# Values estimated by a neural network for possibly hypothetical materials (not calculations)

monolayer SnS2 on TiSe2 / ML-r²SCAN+rVV10 with HSE06 band edges (remark: this method failed a lab check) / electron barrier: 0.51 eV
Y6Mg23H in Fm-3m / ML-r2SCAN / formation energy: -0.12 eV/atom
Ga0.4375In0.5625As/In0.3125Al0.25Ga0.4375As0.8125Sb0.1875 heterostructure (substrate: GaAs(001)) / ML-HSE06 with spin–orbit coupling (remark: this method failed a lab check) / hole barrier from the first layer into the second: -0.11 eV
HfZr2O6 in P42/mnm / ML-HSE06 with spin-orbit coupling where it matters, over all directions / electron effective mass: 1.29 m_e
In0.5Ga0.5As0.0625Sb0.9375/GaSb0.125As0.875 heterostructure (substrate: GaAs(001)) / ML-HSE06 with spin–orbit coupling (remark: this method failed a lab check) / hole barrier from the first layer into the second: 1.06 eV
antimony (0001) on top of Ti-terminated calcium titanate (010) / ML-r²SCAN+rVV10 with HSE06 band edges / electron barrier: 1.04 eV
V3WRu2 in P3 / ML-PBEsol / predicted band gap: 0.00 eV
Sn3VSe4 in P-43m, tin-on-vanadium antisite / ML-r²SCAN with HSE06 band edges (remark: further charges may be stable) / transition level above valence band (0/-1): 0.48 eV
K4InO3 in P-1 / ML-r2SCAN / static dielectric constant: 8.6
amorphous germanium-silicon-tellurium (31 at.% Ge, 25 at.% Si and 44 at.% Te) / ML-r²SCAN+rVV10 (remark: a learned potential made the glass) / density: 4.76 g/cm³
fcc zinc metal, Sb as a dilute alloying solute / ML-r2SCAN / heat of solution from its element: 1.02 eV
Pt3In on InGaP2(110) / ML-r²SCAN with HSE06 band edges (remark: this method failed a lab check) / electron barrier: 0.93 eV